## orthorhombic Zn4CdSe4Te (Imm2)
ML-HSE06 results
estimated energy gap: 1.83 eV